In0.25Al0.75N/Al0.75Ga0.25N on Mg0.0625Zn0.9375O(0001) was studied in ML-HSE06 with spin–orbit coupling (remark: this method failed a lab check), where its VBO (In$_{0.25}$Al$_{0.75}$N relative to Al$_{0.75}$Ga$_{0.25}$N) equals 0.09 eV.
Within ML-DFT-r2SCAN, Li$_{3}$InP$_{2}$ (No. 122) is found to have a high-frequency dielectric constant ε$_{∞}$ (r2SCAN) of 7.77.
a-Zr$_{0.95}$Sc$_{0.05}$O$_{1.975}$ was studied in ML-r2SCAN+rVV10 (remark: a learned potential made the glass), where its Young's modulus (Y) equals 141 GPa.
Within ML-DFT-HSE06, a-AlSiSrO$_{x}$N$_{y}$ (Al:Si:Sr = 64:30:6, O:N = 61:39) (remark: a learned potential made the glass) is found to have a predicted gap with tail states of 4.09 eV.